TiN(001) on Ca-ended CaTiO3(010) (orthorhombic perovskite structure) | ML-r²SCAN+rVV10 with HSE06 band edges | electron barrier height 0.22 eV
Ca₂InBi₃(310) slab (space group No. 15) | ML-r²SCAN+rVV10 | WF 3.84 eV
Fm-3m RbCl(100) on Fm-3m Cs2TeCl6(110) | ML-r²SCAN+rVV10 with HSE06 band edges | valence band step from Cs₂TeCl₆ to RbCl -0.51 eV
melt-quenched amorphous Mg₀.₁Sb₀.₁₈Te₀.₇₂ | ML-r²SCAN+rVV10 (remark: a learned potential made the glass) | Young's modulus (Y) 22.4 GPa
C₁₇H₁₉RhOS (space group No. 2) | ML-r²SCAN+rVV10 | effective mass of a hole (m*_h) 11.8 m₀
Na₃InV₂O₈(101) slab (space group No. 12) | ML-r²SCAN | E_surf 0.65 J m⁻²
melt-quenched amorphous Hf₀.₄₉Al₀.₂₉Ba₀.₂₂O₁.₆₃₅ | ML-r²SCAN with HSE06's shift (remark: a learned potential made the glass; this method failed a lab check) | estimated E_g (Tauc) 5.60 eV
Ba₆VFe₂Bi₃O₁₈ (space group No. 62) | ML-r²SCAN+U | effective mass of a hole (m*_h) 1.61 m₀